Estimated by a model fitted to DFT

1. bulk 2H-WS2, nearest-neighbour configuration of the C-on-W substitution and interstitial Cu: estimated HSE06 fixed-charge binding energy (q = 0) 1.29 eV
2. zinc-blende CdTe, nearest-neighbour configuration of the C-on-Cd substitution and a single Br atom replacing Te: estimated HSE06 binding energy (positive if they attract) (Br_Te(+1) + C_Cd(0) → Br_Te–C_Cd(+1)) 0.69 eV
3. α-Al2O3, Si on the Al sublattice in the first coordination shell of Cu at an interstitial site: estimated HSE06 (remark: shallow levels aren't counted) energy of the +2/0 transition above the valence band top 5.88 eV
4. zinc-blende InP, Zr in interstitial configuration in the 0 charge state: ML-predicted r2SCAN kinetic barrier to long-range diffusion 1.39 eV